# Surrogate-model predictions for known or invented materials

compound	space group	method	result
Na3ScGa7Sn3P11	C2	ML-DFT-r2SCAN	mean linear thermal expansion at 300 K 9.8 ppm/K
Gd3Ta3Nb4W4C6	P-3m1	ML-r2SCAN, quasi-harmonic to first order	mean linear thermal expansion at 300 K by r2SCAN 5.1 10⁻⁶/K
Ca2Zr4N13F6	R-3m	ML-r2SCAN, quasi-harmonic to first order	mean linear thermal expansion at 300 K by r2SCAN 12.3 10⁻⁶/K
FeGeVO5	C2/c	ML-r2SCAN+U	mean linear thermal expansion at 300 K 4.9 ppm/K